Estimates, from a fitted model

For each compound: ML-estimated fundamental gap [electron-volts]; ML-estimated highest optical phonon frequency [cm⁻¹]; ML-estimated shear modulus [GPa]
Lu0.9Yb0.1VO4: 3.8, 914, 55
Eu2CS2Cl2: 2.5, 756, 16.1
Na2P2PbS6 (Pna2_1, orthorhombic): 2.6, 583, 12.7
Ho0.05Ru0.95As2: 0.77, 314, 100
LiZn0.5Mg0.5P: 2.1, 401, 49.0
Tb6Na2CO12: 4.8, 1042, 51
PbSe0.96S0.04 (Fm-3m): 0.23, 48.4, 26.3
Fe2AgTe3I: 0.62, 247, 11.3
Li3P2Pr: 1.1, 404, 47.6
Nd2CoO4: 2.8, 635, 66
Gd2Fe0.2Co0.8CrO6: 1.6, 666, 73
La1.8Nd0.2VNiO6: 0.56, 702, 64
Al0.1Ga0.9N: 3.5, 731, 114
Al2KHO3: 6.2, 1435, 42.8
InAsSe4: 1.8, 292, 11.3
ScI2.85Cl0.15O9: 4.5, 866, 20.7
CoBaOCl: 1.8, 476, 23.2
Cd4As2Cl3: 1.9, 262, 13.9
Al3Lu2Ho3O12: 6.2, 812, 86
Ba3Ga8Fe3P4Se28: 1.9, 414, 16.8
Cu0.1Li0.9InTe2: 1.4, 321, 12.5
Ga2GeSe: 1.2, 287, 32.5
Zr1.86CuTe0.6S3.4: 0.8, 370, 30.3
Sn0.92Ir0.08I4: 1.8, 198, 5.1